Crystal; Symmetry; Case; Theory; Remark; Result
TaN-terminated Ta2N (−12−11) covered by Ga (010); -; -; ML-r²SCAN+rVV10; this method failed a lab check; work of separation (WoS) 2.81 J/m^2
InGaP (In fraction 0.5625)/GaPSb (Sb fraction 0.4375) heterojunction grown on GaAs(110); -; -; ML-HSE06 + spin-orbit coupling; this method failed a lab check; CBO (second layer − the first layer) 0.11 eV
IrTe2 contact to 1L Sb2Te3; -; -; ML-r²SCAN+rVV10; -; work of adhesion W_adh for rigid separation 0.34 J/m^2
TaPd2/Ge (110) contact; -; -; ML-r²SCAN with HSE06 band edges; this method failed a lab check; barrier height Φ_Bn 0.57 eV
amorphous Se74Bi20Fe6 oxide; -; -; ML-r²SCAN+rVV10; a learned potential made the glass; modulus of elasticity 39.9 GPa
interface between Cu3Au and a-SiO2; -; -; ML-DFT (r2SCAN); a learned potential made the glass; work of adhesion W_ad for rigid separation 0.32 J/m^2
cubic Pt2Ni6ZnNb2Mg; No. 221; -; ML-DFT (r2SCAN); -; formation energy from the elements -0.33 eV/atom
triclinic FeCs2O4; No. 1; neutral v_O defect, O-rich regime; ML-DFT (r2SCAN); -; ΔE_f 0.96 eV
monoclinic Li3Ge2TiO6; No. 5; neutral v_O defect, O-rich regime; ML-r²SCAN+U; -; ΔE_f 4.31 eV
monoclinic KRb2CsSb2O5; No. 8; v_Cs defect; ML-r²SCAN with HSE06 band edges; further charges may be stable; (0/-1) CTL above the VBM 1.09 eV
CaO (110) covered by CoAl (110); -; -; ML-r²SCAN+rVV10 with HSE06 band edges; -; barrier height Φ_Bn 1.98 eV
ZrTe3 bilayer; -; -; ML-r²SCAN+rVV10; this method failed a lab check; interlayer separation energy 0.376 J/m^2
orthorhombic In3RhMgCa; No. 51; -; ML-DFT (r2SCAN); -; shear elastic modulus 33.1 GPa
Al3VN; Pm-3m; (111) surface; ML-DFT (r2SCAN); -; γ_surf 1.11 J/m^2
In(101) on SnO2(101) (rutile structure); -; -; ML-r²SCAN+rVV10 with HSE06 band edges; -; barrier height Φ_Bn -0.29 eV
orthorhombic AsOClF2; No. 62; -; ML-GW (G0W0 from r²SCAN); -; predicted electronic band gap 7.55 eV
tetragonal Pt4CoSr2; No. 139; (101) surface plane; ML-DFT (r2SCAN); -; γ_surf 1.08 J/m^2
hexagonal Li3P; No. 194; -; ML-DFT (r2SCAN); -; high-frequency dielectric constant ε_∞ 6.22
Ni2Ge/diamond (110) contact; -; -; ML-DFT (r2SCAN); -; interface energy 4.00 J/m^2
monoclinic Ga3InN4; No. 8; Ca_In defect; an ML model of the study of a defect (r²SCAN, against HSE06's band edges, with one trapped carrier's self-interaction removed); further charges may be stable; defect formation energy for a midgap Fermi level, minimized over the allowed atomic chemical potentials 2.58 eV
rhombohedral Al2LiO4H; No. 166; Te_O defect; ML-r²SCAN with HSE06 band edges; further charges may be stable; (0/-1) CTL above the VBM 5.84 eV
rhombohedral AgCu2Pd4; No. 166; (0001) surface plane; ML-DFT (r2SCAN); -; γ_surf 1.22 J/m^2
trigonal ZnW2B3; No. 164; -; ML-DFT (r2SCAN); -; predicted electronic band gap 0.00 eV
trigonal Bi2ZrY2Se; No. 164; -; ML-DFT (r2SCAN); -; plasma frequency 2.74 eV
Zr2NiSn6; Cmmm; -; ML-DFT (r2SCAN); -; bulk elastic modulus 89 GPa
rhombohedral TiZrCN; No. 160; neutral v_N defect, N-rich regime; ML-DFT (r2SCAN); -; ΔE_f 3.16 eV
LaSF (001) (P4/nmm)/MoSe2 (0001) (P63/mmc) junction; -; -; ML-r²SCAN+rVV10 with HSE06 band edges; -; VBO (film − the substrate) -1.63 eV
rhombohedral Ni7Cu4Zr3Ge7; No. 166; -; ML-DFT (PBEsol); -; bulk elastic modulus 167 GPa
orthorhombic ScGe; No. 63; -; ML-DFT (r2SCAN); -; average linear thermal expansion coefficient at room temperature 11.2 ppm/K
orthorhombic AlIn2N3; No. 36; H_i defect; ML-DD-RSH-CAM; further charges may be stable; (+1/0) CTL above the VBM 2.29 eV
rhombohedral SnFe3Ge; No. 166; -; ML-DFT (r2SCAN); -; plasma frequency 3.49 eV
cubic AlGa3Sb4; No. 215; Zn_Ga defect; ML-r²SCAN+rVV10 with HSE06 band edges; further charges may be stable; (0/-1) CTL above the VBM 0.00 eV